Estimates, from a fitted model

The ML-estimated fundamental gap shown by In0.8Al0.2As is 0.66 electron volts.
entry: Cd2.92In0.08As2 | ML-estimated band gap energy | 0.45 eV